Surrogate-model predictions

{"formula": "rhombohedral BaNiF₆(10-10) on a c-BN(100) substrate", "xc": "ML-r2SCAN+rVV10", "W_sep [J m-2]": 2.6}
{"formula": "interface between Nb(110) and ReB₂(11−20)", "xc": "ML-r2SCAN+rVV10", "remark": "this method has passed no lab check, and failed one on pairs that react", "W_sep [J m-2]": 5.3}
{"formula": "orthorhombic Ir₂Si(001) on a tetragonal NbPd₃(001) substrate", "xc": "ML-r2SCAN+rVV10", "W_sep [J m-2]": 4.6}
{"formula": "antiperovskite Ti₃AlN(100) on a cubic NbO(100) substrate", "xc": "ML-r2SCAN+rVV10", "W_sep [J m-2]": 5}